Estimates for ideal, clean interfaces

surrogate r2SCAN+rVV10 run on orthorhombic Ba3P4(110) with a cubic BaZrO3(100) overlayer finished: separation work = 1.03 J m⁻²
surrogate r2SCAN+rVV10 run on orthorhombic LaAsTe(001) with a rhombohedral TlBiS2(10-14) overlayer finished: separation work = 0.85 J m⁻²